Estimates from a network trained on simulations for known or invented materials (not simulated directly).

formula  space group  functional  remark  top zone-centre optical mode [1/cm]
Ta2O5  Fdd2  ML-r²SCAN  without LO-TO splitting  917
Mg2RhIrO6  R3  ML-r²SCAN  without LO-TO splitting  665
Ca2PbMnF8  P-1  ML-r²SCAN  without LO-TO splitting  416
CuTa3O8  Pc  ML-r²SCAN  without LO-TO splitting  920
Ca2In3GaBi7  P2_1/m  ML-r2SCAN+rVV10  without LO-TO splitting  174
Ba5Er2Al2ZrO13  P6_3/mmc  ML-r²SCAN  without LO-TO splitting  895
AgAlHfS4  Imma  ML-r²SCAN  without LO-TO splitting  406
YGe7O16  Immm  ML-HSE  without LO-TO splitting  852